Estimates, from a fitted model

# ML-estimated bandgap [electron volts]; ML-estimated tensile modulus [GPa]
TlSeO3F 4.0 26.0
Na2Si2Hg2.9Mg0.1S8 2.9 36.7
SiSe1.6S0.4 2.2 18.1
AgCdPS3 2.6 44.7
Ca2GaPbF9 6.5 71
SrAl4Se7 3.5 50
La4Ge3Se6O6 2.5 76
Cd0.02Pb0.98I2 2.5 18.1
CsAgSnSe3 1.7 23.9
Ca1.8Sr0.2MnReO6 0.9 154
Ca2H3I 3.2 62
Pb2Se0.98O0.02I2 1.6 28.0
MgCu2PbSe4 1.0 49.1
LiW3(BiO3)4 2.8 89
ZrS1.77O0.23 1.9 73
CuAsPS 1.4 90